Predictions of a model fitted to DFT for materials that may not exist (not simulated directly)

With ML-r2SCAN, we obtain for rhombohedral Al6Si3Mo7Ru5 (space group R-3m) a states at Fermi level of 0.424 per eV per atom.